Output of a DFT surrogate for real and hypothetical materials (not first-principles results).

BaTiO<sub>3</sub>–YInO<sub>3</sub> heterointerface, (001) orientation, at the in-plane lattice constant of SrSnO<sub>3</sub> by an ML model of a dielectric-dependent hybrid + SOC (remark: this method failed a lab check) → conduction-band offset (YInO<sub>3</sub> minus BaTiO<sub>3</sub>) 1.46 eV
Y0.5Bi0.5Al0.75Sc0.25O3/KTaO3 on LaGaO3(001) by an ML model of a dielectric-dependent hybrid + SOC (remark: this method failed a lab check) → conduction-band offset (KTaO<sub>3</sub> minus Y<sub>0.5</sub>Bi<sub>0.5</sub>Al<sub>0.75</sub>Sc<sub>0.25</sub>O<sub>3</sub>) -1.33 eV
SrHf<sub>0.5</sub>Sn<sub>0.5</sub>O<sub>3</sub>–PbZrO<sub>3</sub> heterointerface, (001) orientation, at the in-plane lattice constant of BaSnO<sub>3</sub> by an ML model of a dielectric-dependent hybrid + SOC (remark: this method failed a lab check) → conduction-band offset (PbZrO<sub>3</sub> minus SrHf<sub>0.5</sub>Sn<sub>0.5</sub>O<sub>3</sub>) -1.71 eV
SrTi0.25Ge0.75O3/PbHf0.5Sn0.5O3 on SrTiO3(001) by an ML model of a dielectric-dependent hybrid + SOC (remark: this method failed a lab check) → conduction-band offset (PbHf<sub>0.5</sub>Sn<sub>0.5</sub>O<sub>3</sub> minus SrTi<sub>0.25</sub>Ge<sub>0.75</sub>O<sub>3</sub>) -0.25 eV